Values estimated by a neural network for possibly hypothetical materials (not calculations):

formula	functional	remark	result
amorphous In0.8Mg0.2O1.4 on InGaAs2	ML-r2SCAN with hybrid band edges	a learned potential made the glass; this method failed a lab check	CBO (In$_{0.8}$Mg$_{0.2}$O$_{1.4}$ minus InGaAs$_2$) -0.24 eV
amorphous Ta$_{0.9}$Zr$_{0.1}$O$_{2.45}$/1L tungsten diselenide insulator-semiconductor interface	ML-r2SCAN with hybrid band edges	a learned potential made the glass; this method failed a lab check	CBO (Ta$_{0.9}$Zr$_{0.1}$O$_{2.45}$ minus WSe$_2$) 0.29 eV